Estimates from a network trained on simulations for known or invented materials (not calculations).

## GeSn₃Y₆ (112̄3) surface (R3)
ML-r2SCAN results
surface energy: 1.08 J/m²

## Mn₄RhS₈ (001) surface (C2/m)
ML-r²SCAN+rVV10 results
surface energy: 0.64 J/m²

## Pd4Au5Sb (P-1), (10-2) surface
ML-r2SCAN results
surface energy: 1.00 J/m²

## Ca₃GeSe₄ (101) surface (I4/mmm)
ML-r²SCAN+rVV10 results
surface energy: 0.59 J/m²

## CsTaTeO₆ (100) surface (P4₁22)
ML-r2SCAN results
surface energy: 1.16 J/m²

## Pd₃BiTe (011̄5) surface (R3)
ML-r2SCAN results
surface energy: 0.62 J/m²

## PrAlTeO₆ (101̄2) surface (P3̄1c)
ML-r²SCAN+U results
surface energy: 1.28 J/m²

## BeZn₂P₂ (001) surface (I4̄2d)
ML-r²SCAN+rVV10 results
surface energy: 0.82 J/m²

## Ti3Ru3AsN2 (P-6), (20-21) surface
ML-r²SCAN+rVV10 results
surface energy: 2.25 J/m²

## Sc₅SiFe₄ (010) surface (Cmcm)
ML-r2SCAN results
surface energy: 1.23 J/m²

## Cs₂Mg₆O₇ (011) surface (Pnnm)
ML-r2SCAN results
surface energy: 0.76 J/m²

## LaTiSe (102) surface (P4/nmm)
ML-r2SCAN results
surface energy: 0.96 J/m²